HfNi$_2$Si$_2$/GaP (110) metal-semiconductor junction / ML-r²SCAN with HSE06 band edges (remark: this method failed a lab check) / electron barrier 1.19 eV
NbB on 6H-SiC(0001) / ML-r²SCAN with HSE06 band edges (remark: this method failed a lab check) / electron barrier 1.06 eV
PtBi on AlGaN2(10-10) / ML-r²SCAN with HSE06 band edges (remark: this method failed a lab check) / electron barrier 2.34 eV
Nb$_2$Se/3C-SiC (100) metal-semiconductor junction / ML-r²SCAN with HSE06 band edges (remark: this method failed a lab check) / electron barrier 0.34 eV
Ti$_4$P$_3$/AlGaAs$_2$ (110) metal-semiconductor junction / ML-r²SCAN with HSE06 band edges (remark: this method failed a lab check) / electron barrier 0.81 eV
RhSi/GaN (10$\bar{1}$0) metal-semiconductor junction / ML-r²SCAN with HSE06 band edges (remark: this method failed a lab check) / electron barrier 0.86 eV
HfRu/InGaP$_2$ (110) metal-semiconductor junction / ML-r²SCAN with HSE06 band edges (remark: this method failed a lab check) / electron barrier 0.73 eV
Re$_2$P/4H-SiC (000$\bar{1}$) metal-semiconductor junction / ML-r²SCAN with HSE06 band edges (remark: this method failed a lab check) / electron barrier 1.53 eV
Ag$_3$Sb/SiGe (110) metal-semiconductor junction / ML-r²SCAN with HSE06 band edges (remark: this method failed a lab check) / electron barrier 0.81 eV
Ag$_3$Sn/Si (100) metal-semiconductor junction, with As segregated at the interface / ML-r²SCAN with HSE06 band edges (remark: this method failed a lab check) / electron barrier 0.43 eV
RuSb/β-Ga$_2$O$_3$ (100) metal-semiconductor junction / ML-r²SCAN with HSE06 band edges (remark: this method failed a lab check) / electron barrier 1.02 eV
Hf$_2$Pd/GaAs (110) metal-semiconductor junction / ML-r²SCAN with HSE06 band edges (remark: this method failed a lab check) / electron barrier 0.43 eV
AuZn/AlN (0001) metal-semiconductor junction / ML-r²SCAN with HSE06 band edges (remark: this method failed a lab check) / electron barrier 2.38 eV
TiNi/Si (111) metal-semiconductor junction, with Se segregated at the interface / ML-r²SCAN with HSE06 band edges (remark: this method failed a lab check) / electron barrier 0.33 eV
ZrBi/SiGe (110) metal-semiconductor junction / ML-r²SCAN with HSE06 band edges (remark: this method failed a lab check) / electron barrier 0.53 eV
VH$_2$/ZnTe (001) metal-semiconductor junction / ML-r²SCAN with HSE06 band edges (remark: this method failed a lab check) / electron barrier 1.09 eV